Sc₂InBO₆ (P2₁2₁2, orthorhombic), interstitial Sc by ML-DFT-HSE06 (remark: further charges may be stable) → (0/−1) CTL above the VBM 5.00 eV
HgCd₂S₃ (Fdd2, orthorhombic), C on the S site by ML-r²SCAN+rVV10 with HSE06 band edges (remark: further charges may be stable) → (0/−1) CTL above the VBM 1.13 eV
Rb₄Zn₃Ge₂Bi₂AsP₃ (P1̄, triclinic), vanadium on the Zn site by ML-r²SCAN+rVV10 with HSE06 band edges (remark: further charges may be stable) → (0/−1) CTL above the VBM 0.91 eV
barium digermanate (Cmce, orthorhombic), K on the Ba site by ML-DD-RSH-CAM (remark: further charges may be stable) → (0/−1) CTL above the VBM 1.86 eV